La(111) on top of zinc blende-structured BAs(110)
functional: ML-r2SCAN+rVV10
remark: this method failed a lab check
contact angle: 3 degrees